Values estimated by a neural network (not calculations).

We ran ML-HSE06 on tetragonal Cs2CuZnCl6 (space group P4/nmm) and found that its predicted energy gap is 2.12 eV. We ran ML-r²SCAN on arsenic dissolved at low concentration in cubic Ge (space group Fm-3m) and found that its heat of solution with respect to the pure elemental solute is 0.21 eV. When the (101) orthorhombic CuAlZrO4 surface (space group Imma) (from the bulk band edges) is calculated with ML-r²SCAN, the ionisation energy is 4.11 eV. We ran ML-r²SCAN on the neutral Ni vacancy in tetragonal FeNi4Al3 (space group P4/mmm) (Ni-rich growth conditions) and found that its defect formation energy is 1.08 eV. When amorphous As40Ga15S45 is calculated with an ML model of a learned potential, the mass density (ρ) is 3.57 g/cm³. We ran ML-r²SCAN on a-Ti0.72B0.15Mg0.13O1.795 (remark: a learned potential made the glass) and found that its static dielectric constant ε_0 is 22.8. We ran ML-HSE06 on the (100) monoclinic Li2V2O7 surface (space group C2/c) (from the bulk band edges) and found that its ionisation energy is 8.28 eV. When amorphous SiO2/HfO2 with an oxide layer of 75% Ti and 25% Nb is calculated with ML-r²SCAN (remark: a learned potential made the glass; this method failed a lab check; the HfO2 is largely crystalline), the shift in threshold voltage is -0.121 V.